Calculated results with some random noise added

| crystal | space group | case | theory | result |
|---|---|---|---|---|
| HZO | Pc, #7 | Y-W pair (Y_Hf–W_Hf), atomically ordered alloy | approximate HSE | pair binding energy for (W_Hf-Y_Hf)^{+1} from W_Hf^{+2} + Y_Hf^{-1} (energy released on pairing) 0.47 eV |
| HfSiO4 | I41/amd | Al on Si's site next to F on O's site | approximate HSE | (+1/0) CTL above the VBM 0.18 eV |